Estimates, from a fitted model

# ML-estimated formation enthalpy [eV/at.]; ML-estimated polycrystalline bulk modulus [GPa]; ML-estimated average volume per atom [Å³]; ML-estimated highest phonon frequency [cm⁻¹]
Ir3Mg, -0.22 240 14.48 266
P63/mmc PdHg3, -0.16 75 19.79 142
Ge3Ir, -0.11 129 17.07 257
Lu8Se3O9, -3.6 132 15.48 528
YbAgF4, -3.2 86 13.47 465
R3m BiAs, -0.05 43.9 28.0 150
LuKO2, -3.1 91 15.29 495
AsSCl9, -0.51 9.3 27.3 569